In place of calculations or measurements, all entries below give a machine-learned model's estimate of what the named method would yield. Some random noise has been added.

Going by surrogate HSE, the association energy (> 0 is attractive) for neutral pair from neutral constituents for Ru on La's site next to interstitial Nb in rhombohedral LaAlO3 (R-3c) should be 7.6 eV.
Question: For the (Br_Si + Ptᵢ) complex in diamond cubic Si, what is the binding energy E_b (neutral pair from neutral constituents, > 0 is attractive) in surrogate HSE? Answer: about 2.0 eV.
The segregation energy that surrogate r²SCAN assigns to a single scandium interstitial at the interface that silicon (111) forms with barium monogermanide (relaxed from COD 2311050) (remark: an idealized interface) is -0.79 eV.
What does surrogate HSE give for the pair binding energy (neutral pair from neutral constituents, positive = bound) of Zn(Ge)–O(i) in diamond-cubic germanium (#227)? 0.38 eV.
For Cl on O's site next to Fe on Zr's site in monoclinic ZrO2 (P21/c), the pairing energy (positive = bound) for neutral defects expected from surrogate HSE is 5.6 eV.
Using surrogate r²SCAN, we find that the relaxed separation work for palladium silicide (11-21) (Fe2P type) coated with iridium (111), with carbon at a coverage of 1/4 ML at the boundary (remark: not checked against measurements) is 2.40 J/m^2.
The entry for aluminum on a host lattice site in the interfacial region of LaIr2/silicon (110) (remark: an idealized interface) records the surrogate r²SCAN bulk-to-interface transfer energy (dopant energy at the best interface site minus that in the semiconductor) as -1.4 eV.
Surrogate r2SCAN+rVV10 relaxed separation work (lower of the values for leaving the impurity on the film or on the substrate) for an overlayer of silver (001) on PdCoO2 (01-12) (delafossite type) with 3.5 atoms/nm² of fluorine at the buried interface (remark: this method has passed no lab check, and failed one on pairs that react): about 1.50 J/m^2.
This section concerns a defect pair of a vacant oxygen site and indium incorporated on the zirconium sublattice (VO–InZr) in ordered Hf0.5Zr0.5O2 (Pc, chemically ordered alloy), whose binding energy (positive = bound) for neutral defects in surrogate HSE is 4.2 eV.
The interface segregation energy for an interstitial ruthenium atom placed at the TaYO4-on-silicon (001) interface (remark: an idealized interface; a learned potential made the glass), according to surrogate r²SCAN, is about -0.6 eV.
